ML-DFT-r2SCAN gives a neutral vacancy on the palladium sublattice (V_Pd) in TiPtPd in F-43m (at the Pd-rich extreme) a defect formation energy of 1.5 eV.